Surrogate-model predictions

estimated r2SCAN+rVV10 run on Fm-3m Pt(110) on P-6m2 WN(10-12) finished: ideal work of separation (W_sep) = 5.83 J m⁻²
estimated r2SCAN+rVV10 run on Ir(110)/LaGaO3(110) junction (remark: this method failed a lab check: work of separation) finished: ideal work of separation (W_sep) = 1.66 J m⁻²
estimated r2SCAN+rVV10 run on BaAl2O4(0001)/NiTiO3(0001) junction finished: ideal work of separation (W_sep) = 3.5 J m⁻²
estimated r2SCAN+rVV10 run on RbTmO2(10-14)/CuGaS2(110) junction finished: ideal work of separation (W_sep) = 0.76 J m⁻²
estimated r2SCAN+rVV10 run on TiAl(101)/In2O3(11−20) (corundum structure) interface (remark: this method failed a lab check: a work of adhesion's change between two substrates) finished: separation work = 3.26 J m⁻²
estimated r2SCAN+rVV10 run on Ni3Sn4(100)/TiB2(10-11) junction finished: ideal work of separation (W_sep) = 3.24 J m⁻²
estimated r2SCAN+rVV10 run on Lu(0001)/cubic C(110) junction (remark: this method failed a lab check: work of separation) finished: ideal work of separation (W_sep) = 4.79 J m⁻²
estimated r2SCAN+rVV10 run on Na2Te(111)/KErS2(10-14) junction finished: ideal work of separation (W_sep) = 0.41 J m⁻²